Machine-learning estimates, not calculations

ML-HSE06 predicts that Li at an Al site next to Sr on the Al site in α-Al2O3 (remark: shallow levels aren't counted) has a -1/-2 level, VBM-referenced of 2.19 eV.
ML-estimated HSE06 predicts that interstitially diffusing N carrying total charge +5 in SrTiO3 (tetragonal) has a migration energy of 1.85 eV.
ML-estimated HSE06 predicts that a Mn interstitial beside Ni replacing a Si atom in diamond cubic Si has a fixed-charge binding energy for Ni_Si(0) + Mn_i(+1) → Ni_Si–Mn_i(+1) of 1.34 eV.
ML-HSE06 predicts that a single W atom replacing Zr with the N_O substitutional defect as its nearest neighbour in HfZrO4 (space group Pc) (an ordered alloy) has a charge-conserving binding energy for N_O(-1) + W_Zr(-4) → N_O–W_Zr(-5) of -0.44 eV.
estimated HSE06 gives interstitial K next to interstitial Na in quartz (SiO2) (space group P3221) a fixed-charge binding energy (q = +2) of -0.96 eV.
ML-predicted HSE06 gives substitutional As on the Hf sublattice next to a N interstitial in monoclinic HfO2 (space group P21/c) (remark: shallow levels aren't counted) a position of the -2/-4 level above the VBM of 4.15 eV.
ML-estimated r2SCAN gives Fe substituting Mg and migrating via a Mg vacancy carrying total charge -1 in MgO (space group Fm-3m) (rock-salt) a rate-limiting migration barrier of 2.36 eV.
ML-predicted HSE06 gives the nearest-neighbour configuration of the In-on-Ge substitution and P at a site normally held by Ge in rutile GeO2 (remark: shallow levels aren't counted) a CBM-referenced depth of ε(+1/0) of 3.61 eV.
ML-HSE06 gives a chromium atom at an interstitial site beside a missing antimony atom in zinc-blende GaSb (remark: shallow levels aren't counted) a transition level above valence band (0/-1) of 0.52 eV.
ML-predicted HSE06 gives a complex of Ga substituting for La and substitutional Ge on the La site at nearest-neighbour separation in hexagonal La2O3 a neutral complex dissociation energy of 0.27 eV.
ML-estimated HSE06 predicts that a vacancy of Ga next to interstitial Cr in zinc-blende GaAs has a binding energy (positive if they attract) (between neutral defects) of 2.67 eV.
surrogate HSE06 predicts that Ge at an Al site next to a Se atom occupying an As site in B3 AlAs (remark: shallow levels aren't counted) has an energy of the +2/0 transition above the valence band top of 1.66 eV.
estimated HSE06 predicts that Al on Si's site next to Cl on O's site in zircon, ZrSiO4 (remark: shallow levels aren't counted) has a transition level above valence band (0/-2) of 6.14 eV.
estimated HSE06 predicts that the first-neighbour pair formed by a single Sc atom replacing C and Pd substituting for C in 3C-SiC has a binding energy when E_F lies at the valence band's top of 0.18 eV.
estimated HSE06 gives the Cd_Ga-Re_Ga pair in wurtzite GaN (space group P63mc) (remark: shallow levels aren't counted) a +1/0 ionization level above the VBM of 2.04 eV.
surrogate HSE06 gives Al on Si's site next to interstitial C in β-Si3N4 (space group P63/m) a pair binding energy for a Fermi level at mid-gap of 0.29 eV.
surrogate HSE06 predicts that a single Cl interstitial and the Ga_Ge substitutional defect on neighbouring sites in diamond-cubic Ge (space group Fd-3m) has an equilibrium binding energy at the conduction band's bottom of 0.57 eV.
surrogate HSE06 predicts that the K interstitial immediately neighbouring one Fe atom in an interstitial position in B4 ZnO has a stabilization energy of the pair in Fe_i(+2) + K_i(+1) → Fe_i–K_i(+3) of -0.77 eV.
ML-estimated HSE06 predicts that P at a site normally held by Al directly beside Li on the Al sublattice in w-AlN (remark: shallow levels aren't counted) has a ε(+1/0) − E_V of 0.96 eV.
estimated HSE06 gives the Cr_i defect immediately neighbouring the Be_C substitutional defect in cubic diamond (C) a binding energy (positive if they attract) (Fermi level at the conduction band's bottom) of 1.78 eV.
estimated r2SCAN gives the interstitial Be atom with charge 0 in SiGe (ordered zinc-blende) a kinetic barrier to long-range diffusion of 0.62 eV.
ML-HSE06 gives a nearest-neighbor pair of Ti replacing a B atom and Ag substituting for B in bulk hexagonal BN (remark: shallow levels aren't counted) a position of the 0/-1 level above the VBM of 2.11 eV.
estimated HSE06 gives a vacant P site adjacent to Sn at a site normally held by Ga in zinc-blende GaP (space group F-43m) a fixed-charge binding energy for Sn_Ga(+1) + v_P(-2) → Sn_Ga–v_P(-1) of 1.59 eV.
surrogate HSE06 predicts that the interstitial Ru atom carrying total charge 0 in wurtzite BeO has a hopping barrier for long-range diffusion of 1.05 eV.